Estimates for ideal, clean interfaces

We ran ML-predicted r2SCAN+rVV10 on a Ta2Ni (211) (I4/mcm)/RbHoSe2 (10-14) (R-3m) junction (remark: this method failed a lab check: work of separation) and found that its work of separation is 1.57 J/m².

When a W2C (101) (Pbcn)/NiSi2 (110) (Fm-3m) junction is calculated with ML-predicted r2SCAN+rVV10, the work of separation is 3.35 J/m².

When a BaSb2O6 (10-12) (P-31m)/SrSb2O6 (10-12) (P-31m) junction is calculated with ML-predicted r2SCAN+rVV10, the work of separation is 2.78 J/m².

When a film of Rh (111) on WSi2 (101) is calculated with ML-predicted r2SCAN+rVV10 (remark: this method has passed no lab check, and failed one on pairs that react), the work of separation is 4.7 J/m².

We ran ML-predicted r2SCAN+rVV10 on a W (110) (Im-3m)/InTe (100) (Fm-3m) junction and found that its work of separation is 2.35 J/m².

When a Pt2Ge3 (001) (Pnma)/MgI2 (0001) (P-3m1) junction is calculated with ML-predicted r2SCAN+rVV10 (remark: this method failed a lab check: work of separation), the work of separation is 0.26 J/m².

We ran ML-predicted r2SCAN+rVV10 on P6/mmm LaCu2(10-11) on F-43m GaAs(110) (remark: this method failed a lab check: work of separation) and found that its work of separation is 1.72 J/m².

When a film of Ni (001) on Zr-terminated ZrB2 (0001) is calculated with ML-predicted r2SCAN+rVV10 (remark: this method has passed no lab check, and failed one on pairs that react), the work of separation is 5.08 J/m².

When a Ti2O (10-10) (P-3m1)/LaNbO4 (010) (C2/c) junction is calculated with ML-predicted r2SCAN+rVV10 (remark: this method failed a lab check: work of separation), the work of separation is 2.25 J/m².

When a Mg2Sn (111) (Fm-3m)/In6WO12 (0001) (R-3) junction is calculated with ML-predicted r2SCAN+rVV10, the work of separation is 1.08 J/m².

We ran ML-predicted r2SCAN+rVV10 on a LaYO3 (100) (Pnma)/SrGd2O4 (001) (Pnma) junction and found that its work of separation is 1.44 J/m².

When I23 Bi12GeO20(100) on P4/nmm BaHBr(001) is calculated with ML-predicted r2SCAN+rVV10, the work of separation is 0.39 J/m².

We ran ML-predicted r2SCAN+rVV10 on a Nb5Te4 (110) (I4/m)/PbS (100) (Fm-3m) junction (remark: this method failed a lab check: work of separation) and found that its work of separation is 0.39 J/m².

We ran ML-predicted r2SCAN+rVV10 on Pbcn W2C(010) on P-3m1 Zr5Te6(10-11) and found that its work of separation is 2.59 J/m².

When a V (110) (Im-3m)/SrHCl (001) (P4/nmm) junction is calculated with ML-predicted r2SCAN+rVV10 (remark: this method failed a lab check: work of separation), the work of separation is 0.69 J/m².

We ran ML-predicted r2SCAN+rVV10 on an YCo5 (11-21) (P6/mmm)/MgAu (110) (Pm-3m) junction and found that its work of separation is 2.61 J/m².

When an Yb (100) (Fm-3m)/MgCO3 (10-14) (R-3c) junction is calculated with ML-predicted r2SCAN+rVV10 (remark: this method failed a lab check: work of separation), the work of separation is 0.67 J/m².

We ran ML-predicted r2SCAN+rVV10 on P-6m2 MoC(11-20) on P63/mmc MoS2(0001) (remark: this method failed a lab check: work of separation) and found that its work of separation is 1.02 J/m².

When P6/mmm YGa2(0001) on P42/mnm RuO2(101) is calculated with ML-predicted r2SCAN+rVV10, the work of separation is 3.94 J/m².

We ran ML-predicted r2SCAN+rVV10 on a Pt2Si3 (0001) (P6_3/mmc)/Zr3AlN (001) (Cmcm) junction and found that its work of separation is 3.29 J/m².

We ran ML-predicted r2SCAN+rVV10 on a LaMg2 (111) (Fd-3m)/TiB2 (10-12) (P6/mmm) junction and found that its work of separation is 3.11 J/m².

We ran ML-predicted r2SCAN+rVV10 on a LaCu2 (0001) (P6/mmm)/SiC (100) (F-43m) junction (remark: this method failed a lab check: work of separation) and found that its work of separation is 4.21 J/m².

When a LuPd (100) (Pm-3m)/InGaO3 (10-12) (P6_3/mmc) junction is calculated with ML-predicted r2SCAN+rVV10 (remark: this method failed a lab check: work of separation), the work of separation is 4.48 J/m².

When Fm-3m Th(111) on Fm-3m PtSn2(111) is calculated with ML-predicted r2SCAN+rVV10, the work of separation is 2.23 J/m².

When a Ti6Ge5 (011) (Ibam)/Ti3AlN (110) (Pm-3m) junction is calculated with ML-predicted r2SCAN+rVV10, the work of separation is 3.8 J/m².

We ran ML-predicted r2SCAN+rVV10 on a Zr (10-10) (P6_3/mmc)/CoGe2 (110) (Cmce) junction and found that its work of separation is 3.79 J/m².

We ran ML-predicted r2SCAN+rVV10 on a Zr2Ni (101) (I4/mcm)/Ra (100) (Im-3m) junction and found that its work of separation is 1.25 J/m².

We ran ML-predicted r2SCAN+rVV10 on Cu(111) on CeO2(111) (fluorite structure) (remark: this method failed a lab check: a work of adhesion's change between two substrates) and found that its work of separation is 1.4 J/m².

When a Pa (101) (I4/mmm)/Ga2O3 (10-11) (R-3c) junction is calculated with ML-predicted r2SCAN+rVV10 (remark: this method failed a lab check: work of separation), the work of separation is 4.03 J/m².

When a BaHfN2 (001) (P4/nmm)/C (110) (Fd-3m) junction is calculated with ML-predicted r2SCAN+rVV10, the work of separation is 1.06 J/m².

We ran ML-predicted r2SCAN+rVV10 on an InSe (0001) (R3m)/BaTe (100) (Fm-3m) junction and found that its work of separation is 0.27 J/m².

We ran ML-predicted r2SCAN+rVV10 on a CdCN2 (11-20) (R-3m)/ZnS (110) (F-43m) junction and found that its work of separation is 0.68 J/m².